Machine-learning estimates, not calculations

We ran ML-predicted r2SCAN+rVV10 on I41/amd NbBO4(100) on P-62m NaO(0001) and found that its work of separation W_sep is 1.14 J/m2. We ran ML-predicted r2SCAN+rVV10 on Ti5Se4 (100)/hexagonal YSi2 (11-20) and found that its work of separation W_sep is 0.69 J/m2. When Ni3Sn4 (20-1)/Ag3PSe4 (010) is calculated with ML-predicted r2SCAN+rVV10 (remark: this method failed a lab check: work of separation), the work of separation W_sep is 1.36 J/m2. When ScGe (001)/LuIr2 (111) is calculated with ML-predicted r2SCAN+rVV10, the work of separation W_sep is 3.47 J/m2. We ran ML-predicted r2SCAN+rVV10 on P4/mcc NbTe4(100) on F-43m ScPtSb(110) (remark: this method failed a lab check: work of separation) and found that its work of separation W_sep is 1.12 J/m2. We ran ML-predicted r2SCAN+rVV10 on Sb2Te (0001)/Tb2O2Te (103) (remark: this method failed a lab check: work of separation) and found that its work of separation W_sep is 0.45 J/m2. We ran ML-predicted r2SCAN+rVV10 on Fd-3m YPt2(110) on Pnma YF3(010) (remark: this method failed a lab check: work of separation) and found that its work of separation W_sep is 0.87 J/m2. We ran ML-predicted r2SCAN+rVV10 on Au (111) deposited on scheelite-structured BaWO4 (101) (remark: this method failed a lab check: a work of adhesion's change between two substrates) and found that its work of separation W_sep is 0.45 J/m2. We ran ML-predicted r2SCAN+rVV10 on Fm-3m TbAs(100) on P-43m Cu3VSe4(100) (remark: this method failed a lab check: work of separation) and found that its work of separation W_sep is 1.04 J/m2. We ran ML-predicted r2SCAN+rVV10 on P63/mmc Mg(10-11) on Fm-3m HfN(100) and found that its work of separation W_sep is 1.31 J/m2. We ran ML-predicted r2SCAN+rVV10 on Rb2PtCl6 (110)/ZrS3 (001) and found that its work of separation W_sep is 0.17 J/m2. We ran ML-predicted r2SCAN+rVV10 on ScAl3 (110)/BaSnF6 (11-20) (remark: this method failed a lab check: work of separation) and found that its work of separation W_sep is 1.25 J/m2. When Fm-3m Pt(111) on Pm-3m Cu3Au(100) is calculated with ML-predicted r2SCAN+rVV10, the work of separation W_sep is 4.03 J/m2. When Ta2Si (112)/hexagonal La (0001) is calculated with ML-predicted r2SCAN+rVV10, the work of separation W_sep is 2.98 J/m2. We ran ML-predicted r2SCAN+rVV10 on Pd (111) deposited on V-terminated aluminium diboride-structured VB2 (0001) (remark: this method has passed no lab check, and failed one on pairs that react) and found that its work of separation W_sep is 5.27 J/m2. When LaGaO3 (001)/Sr3V2O8 (01-12) is calculated with ML-predicted r2SCAN+rVV10, the work of separation W_sep is 1.17 J/m2.